# Learned estimates of DFT results for possibly hypothetical materials (not first-principles results)

When Si–B–Te glass (16 at.% Si, 13 at.% B and 71 at.% Te) is calculated with ML-r2SCAN+rVV10 (remark: a learned potential made the glass), the formation energy per atom is 0.03 eV per atom.
When ZnTiOx glass (Zn:Ti = 86:14) is calculated with ML-r2SCAN+rVV10 (remark: a learned potential made the glass), the formation energy per atom is -1.87 eV per atom.
When Si₀.₆₈Ti₀.₂₆Zn₀.₀₆Ox glass is calculated with ML-r2SCAN+rVV10 (remark: a learned potential made the glass), the formation energy per atom is -2.98 eV per atom.
When amorphous Zn49In26W25 oxide is calculated with ML-r2SCAN+rVV10 (remark: a learned potential made the glass), the formation energy per atom is -1.88 eV per atom.
When amorphous B62Ti38 oxide is calculated with ML-r2SCAN+rVV10 (remark: a learned potential made the glass), the formation energy per atom is -2.81 eV per atom.
We ran ML-r2SCAN+rVV10 on Si-Hf-O-N glass (cation ratio Si:Hf = 63:37, N/(N+O) = 0.05) (remark: a learned potential made the glass) and found that its formation energy per atom is -3.09 eV per atom.
When amorphous La44Mg30Al26 oxide is calculated with ML-r2SCAN+rVV10 (remark: a learned potential made the glass), the formation energy per atom is -3.36 eV per atom.
When non-crystalline Fe–Si–B (72 at.% Fe, 10 at.% Si and 18 at.% B) is calculated with ML-DFT (r2SCAN) (remark: a learned potential made the glass), the formation energy per atom is -0.03 eV per atom.
We ran ML-r2SCAN+rVV10 on Zr₀.₄₆Ba₀.₃Nb₀.₂₄Ox glass (remark: a learned potential made the glass) and found that its formation energy per atom is -3.39 eV per atom.
We ran ML-r2SCAN+rVV10 on Ti₀.₅In₀.₂₄Ba₀.₁₃Ta₀.₁₃Ox glass (remark: a learned potential made the glass) and found that its formation energy per atom is -3.02 eV per atom.
When Ge₀.₆₃Ta₀.₃₇Ox glass is calculated with ML-r2SCAN+rVV10 (remark: a learned potential made the glass), the formation energy per atom is -2.25 eV per atom.
We ran ML-r2SCAN+rVV10 on Ta–Te–Se glass (41 at.% Ta, 48 at.% Te and 11 at.% Se) (remark: a learned potential made the glass) and found that its formation energy per atom is -0.31 eV per atom.
When Ta₀.₅₃Al₀.₃₉Mg₀.₀₈Ox glass is calculated with ML-r2SCAN+rVV10 (remark: a learned potential made the glass), the formation energy per atom is -3.09 eV per atom.
We ran ML-r2SCAN+rVV10 on non-crystalline Nb–Li–Si–P (44 at.% Nb, 37 at.% Li, 9 at.% Si and 10 at.% P) (remark: a learned potential made the glass) and found that its formation energy per atom is -0.19 eV per atom.
We ran ML-r2SCAN+rVV10 on amorphous Mo53Sc36Y11 oxide (remark: a learned potential made the glass) and found that its formation energy per atom is -2.93 eV per atom.
We ran ML-r2SCAN+rVV10 on Sn₀.₄₆Al₀.₃₆Hf₀.₁₈Ox glass (remark: a learned potential made the glass) and found that its formation energy per atom is -2.58 eV per atom.